{"formula": "PtNiCa4", "sg": "No. 15", "case": "Pt–Ni antisite pair, charge: 0", "xc": "ML-r²SCAN", "formation energy of a close antisite pair [eV]": 0.4}
{"formula": "TiFe6Si", "sg": "No. 123", "case": "Ti–Si antisite pair, charge: 0", "xc": "ML-r²SCAN", "formation energy of a close antisite pair [eV]": -0.1}
{"formula": "CaAlBO3F2", "sg": "No. 190", "case": "Al–B antisite pair, charge: 0", "xc": "ML-r²SCAN", "formation energy of a close antisite pair [eV]": 2.3}
{"formula": "Ni3P4", "sg": "No. 227", "case": "Ni–P antisite pair, charge: 0", "xc": "ML-r²SCAN", "formation energy of a close antisite pair [eV]": 2.6}
{"formula": "chalcopyrite AlLiTe2", "case": "Li–Al antisite pair, charge: 0", "xc": "ML-r²SCAN", "formation energy of a close antisite pair [eV]": 1.4}
{"formula": "GaMg2AgS4", "sg": "No. 121", "case": "Ga–Mg antisite pair, charge: 0", "xc": "ML-r²SCAN", "formation energy of a close antisite pair [eV]": 0.5}
{"formula": "wolframite-type WZnO4", "case": "W–Zn antisite pair, charge: 0", "xc": "ML-r²SCAN", "formation energy of a close antisite pair [eV]": 3.6}
{"formula": "In3PtSc3Sb2", "sg": "No. 189", "case": "In–Sb antisite pair, charge: 0", "xc": "ML-r²SCAN", "formation energy of a close antisite pair [eV]": 0.5}
{"formula": "TlSc2C", "sg": "No. 194", "case": "C–Sc antisite pair, charge: 0", "xc": "ML-r²SCAN", "formation energy of a close antisite pair [eV]": 8.2}
{"formula": "Hf2CGa3", "sg": "No. 123", "case": "C–Hf antisite pair, charge: 0", "xc": "ML-r²SCAN", "formation energy of a close antisite pair [eV]": 7.8}
{"formula": "TaON", "sg": "No. 14", "case": "N–O antisite pair, charge: 0", "xc": "ML-r²SCAN", "formation energy of a close antisite pair [eV]": 0.7}
{"formula": "CsCa(NO2)3", "sg": "R3", "case": "Cs and N on each other's sites, charge: 0", "xc": "ML-r²SCAN", "formation energy of a close antisite pair [eV]": 4.0}
{"formula": "Rh8BaY3", "sg": "No. 160", "case": "Ba–Y antisite pair, charge: 0", "xc": "ML-r²SCAN", "formation energy of a close antisite pair [eV]": 0.5}
{"formula": "NiScSi3", "sg": "No. 107", "case": "Ni–Si antisite pair, charge: 0", "xc": "ML-r²SCAN", "formation energy of a close antisite pair [eV]": 1.1}
{"formula": "Li3TaO4", "sg": "I-43m", "case": "Li and Ta on each other's sites, charge: 0", "xc": "ML-r²SCAN", "formation energy of a close antisite pair [eV]": 2.2}
{"formula": "B12SiO20", "sg": "No. 197", "case": "B–Si antisite pair, charge: 0", "xc": "ML-r²SCAN", "formation energy of a close antisite pair [eV]": 0.8}
{"formula": "SnCdSb2", "sg": "No. 18", "case": "Sn–Cd antisite pair, charge: 0", "xc": "ML-r²SCAN+rVV10", "formation energy of a close antisite pair [eV]": 0.3}
{"formula": "Au5Sr2Ge", "sg": "No. 107", "case": "Au–Ge antisite pair, charge: 0", "xc": "ML-r²SCAN", "formation energy of a close antisite pair [eV]": 0.3}
{"formula": "Ru5ScMg2B2", "sg": "No. 127", "case": "Mg–Sc antisite pair, charge: 0", "xc": "ML-r²SCAN", "formation energy of a close antisite pair [eV]": 0.1}
{"formula": "Ir7Sn7Ag7Y2SeS22", "sg": "No. 6", "case": "Sn–Ir antisite pair, charge: 0", "xc": "ML-r²SCAN+rVV10", "formation energy of a close antisite pair [eV]": 2.0}
{"formula": "Co2SeS", "sg": "No. 3", "case": "Se–Co antisite pair, charge: 0", "xc": "ML-r²SCAN", "formation energy of a close antisite pair [eV]": 3.9}
{"formula": "Pd5CsS", "sg": "P6mm", "case": "Cs and Pd on each other's sites, charge: 0", "xc": "ML-r²SCAN", "formation energy of a close antisite pair [eV]": 3.1}
{"formula": "Pd3Se2", "sg": "No. 155", "case": "Pd–Se antisite pair, charge: 0", "xc": "ML-r²SCAN", "formation energy of a close antisite pair [eV]": 2.8}
{"formula": "SnCu3", "sg": "No. 59", "case": "Cu–Sn antisite pair, charge: 0", "xc": "ML-r²SCAN", "formation energy of a close antisite pair [eV]": 1.1}
{"formula": "ScW", "sg": "No. 65", "case": "Sc–W antisite pair, charge: 0", "xc": "ML-r²SCAN", "formation energy of a close antisite pair [eV]": 1.2}
{"formula": "In2Ca3N3", "sg": "No. 139", "case": "In–Ca antisite pair, charge: 0", "xc": "ML-r²SCAN", "formation energy of a close antisite pair [eV]": 1.9}
{"formula": "PuYbSi2O7", "sg": "No. 5", "case": "Si–Yb antisite pair, charge: 0", "xc": "ML-r²SCAN+U", "formation energy of a close antisite pair [eV]": 3.9}
{"formula": "NbB", "sg": "No. 225", "case": "B–Nb antisite pair, charge: 0", "xc": "ML-r²SCAN", "formation energy of a close antisite pair [eV]": 12.3}
{"formula": "ReAl24Ti", "sg": "No. 36", "case": "Al–Re antisite pair, charge: 0", "xc": "ML-r²SCAN", "formation energy of a close antisite pair [eV]": 1.4}
{"formula": "Cu9Fe6Sm3Ge7", "sg": "No. 47", "case": "Ge–Sm antisite pair, charge: 0", "xc": "ML-r²SCAN", "formation energy of a close antisite pair [eV]": 2.4}
{"formula": "Ca2BiO6P", "sg": "No. 36", "case": "Bi–Ca antisite pair, charge: 0", "xc": "ML-r²SCAN", "formation energy of a close antisite pair [eV]": 0.9}
{"formula": "MgSi4Pt3Rh6", "sg": "P2/m", "case": "Si and Rh on each other's sites, charge: 0", "xc": "ML-r²SCAN", "formation energy of a close antisite pair [eV]": 2.1}